Task: estimate the ML-DD-RSH-CAM result for Li_Zn in Cu2ZnGeSe2S2 [Pmn21] (remark: further charges may be stable).
Answer: acceptor ionization energy (0/−) 0.1 eV